Output of a DFT surrogate for materials that may not exist (not simulated directly):

| compound | theory | remark | E [GPa] |
|---|---|---|---|
| Ta0.93Hf0.07O2.46 glass | ML-r²SCAN+rVV10 | a learned potential made the glass | 95 |
| glassy Fe0.6B0.24Co0.16 | ML-r2SCAN | a learned potential made the glass; the modulus is about 15% above a fully relaxed glass's | 188 |